Values estimated by a neural network (not calculations)

| compound | theory | mass density ρ_m [g/cm3] |
|---|---|---|
| a-Ge20Y9.8Al3.2Ta2.1O64.9 | an ML model of a learned potential | 4.31 |